Values estimated by a neural network for possibly hypothetical materials (not calculations)

When the junction between Al<sub>0.9375</sub>Ga<sub>0.0625</sub>As<sub>0.8125</sub>P<sub>0.1875</sub> and GaAs on a (001) In<sub>0.4375</sub>Ga<sub>0.5625</sub>As substrate is calculated with ML-HSE06 with spin–orbit coupling (remark: this method failed a lab check), the hole barrier from the first layer into the second is -0.58 eV.
When the junction between AlAs and ZnS<sub>0.25</sub>Se<sub>0.75</sub> on a (001) Si substrate is calculated with ML-HSE06 with spin–orbit coupling (remark: this method failed a lab check), the hole barrier from the first layer into the second is 0.63 eV.